Within ML-r2SCAN+rVV10, H₁₃N₃O₄Si₁₅ [P2₁] is found to have a mean electron mass of 2.38 electron masses.

Cs₄F₇Mo [C2/m] was studied in ML-r2SCAN+U, where its mean electron mass equals 0.59 electron masses.

Within ML-r2SCAN+U, CsLuMnO3 [Cmcm] is found to have a mean electron mass of 0.50 electron masses.

Cl₅K₂RbTl₂ [Immm] was studied in ML-r2SCAN+rVV10, where its mean electron mass equals 0.66 electron masses.

Within ML-DFT (r2SCAN), BiFeInLa₂Se₇ [P6₃] is found to have a mean electron mass of 5.4 electron masses.

C₄H₁₂AlN [P2₁/c] was studied in ML-r2SCAN+rVV10, where its mean electron mass equals 1.25 electron masses.

AgAlTe₄Zn₂ [I4̄2m] was studied in ML-HSE06 with spin-orbit coupling where it matters, over all directions, where its mean electron mass equals 0.142 electron masses.

Within ML-r2SCAN+U+rVV10, Cl₆CrFr₄I₁₂Pu₂Rh [Fm3̄m] is found to have a mean electron mass of 10.0 electron masses.

Fr₂H₇Mg₂Na [I4/mmm] was studied in ML-r2SCAN+rVV10, where its mean electron mass equals 0.49 electron masses.

Within ML-DFT (r2SCAN), CoNaSe₃Zr [P2₁/m] is found to have a mean electron mass of 0.77 electron masses.

Ba₅BiO₂Sb [P4/mmm] was studied in ML-r2SCAN+rVV10, where its mean electron mass equals 0.29 electron masses.

MgZnGe3Te5 [R3m] was studied in ML-DFT (r2SCAN), where its mean electron mass equals 0.30 electron masses.

Ac₃LuO₆Sc₂Se₃ [Iba2] was studied in ML-r2SCAN+rVV10, without spin-orbit coupling, over all directions, where its mean electron mass equals 0.71 electron masses.

Within ML-DFT (r2SCAN), Cl₂CsF₇ [P2₁/c] is found to have a mean electron mass of 7.3 electron masses.

Within ML-r2SCAN+rVV10, ordered Cs₀.₂₅K₀.₇₅BaBr₃ [R3c] is found to have a mean electron mass of 0.44 electron masses.

Ca₆CoN₅ [P6₃/mcm] was studied in ML-DFT (r2SCAN), where its mean electron mass equals 8.6 electron masses.

Within ML-DFT (r2SCAN), Ga₂O₅Zn₂ [Imm2] is found to have a mean electron mass of 0.255 electron masses.

Within ML-DFT (r2SCAN), ordered Mg₀.₈₇₅Zn₀.₁₂₅TiN₂ [P2/c] is found to have a mean electron mass of 0.61 electron masses.

Within ML-r2SCAN+rVV10, Ca₃Se₄Sn [P4/mmm] is found to have a mean electron mass of 0.155 electron masses.

Within ML-r2SCAN+U+rVV10, C₆H₁₈N₂O₁₀Te₂Ni₂ [P2₁/c] is found to have a mean electron mass of 11.4 electron masses.

Within ML-r2SCAN, without spin-orbit coupling, over all directions, Ca₃CdMg₈O₁₂ [R3m] is found to have a mean electron mass of 0.44 electron masses.

Sr10HfSn3Se3S12 [Cm] was studied in ML-DFT (r2SCAN), where its mean electron mass equals 0.46 electron masses.

Within ML-r2SCAN+U, CaMnO₄₈P₁₂Ti₈ [R3̄] is found to have a mean electron mass of 30 electron masses.

Br₇ClNb₃ [P3m1] was studied in ML-r2SCAN+rVV10, where its mean electron mass equals 6.4 electron masses.

Within ML-DFT (r2SCAN), Cr₂H₃O₇V [C2/m] is found to have a mean electron mass of 5.4 electron masses.

IrNaSe₂ [Fd3̄m] was studied in ML-r2SCAN+rVV10, where its mean electron mass equals 0.40 electron masses.

Within ML-r2SCAN, without spin-orbit coupling, over all directions, BeSiN2 [P-42c] is found to have a mean electron mass of 0.42 electron masses.

LaTaAg2AsO4F7 [P3m1] was studied in ML-DFT (r2SCAN), where its mean electron mass equals 0.83 electron masses.

H3C10N2Cl2F7 [P21/c] was studied in ML-r2SCAN+rVV10, where its mean electron mass equals 5.6 electron masses.

C₁₄H₁₈Br₂HgN₂ [P4̄b2] was studied in ML-r2SCAN+rVV10, where its mean electron mass equals 2.02 electron masses.

Within ML-r2SCAN+rVV10, CaPa₂Se₆ [C2/m] is found to have a mean electron mass of 10.7 electron masses.

Within ML-r2SCAN+U, MnO₆PtSb [C2/c] is found to have a mean electron mass of 1.57 electron masses.